Surrogate-model predictions for materials that may not exist (not calculations)

Calculations on C10H14Cl4CdN4 (C2/c) with ML-r2SCAN+rVV10 yield a density of states effective mass of holes of 7.3 m₀.

Calculations on K3TaTe3Se (R3m, no. 160) with ML-r2SCAN+rVV10 yield a density of states effective mass of holes of 0.96 m₀.

With ML-r2SCAN, we obtain for the magnesium cadmium oxide MgCdO2 (I4_1, no. 80) a density of states effective mass of holes of 5.2 m₀.

With ML-r2SCAN+rVV10, we obtain for Mo3W3Se2S10 (C2/c) a density of states effective mass of holes of 1.17 m₀.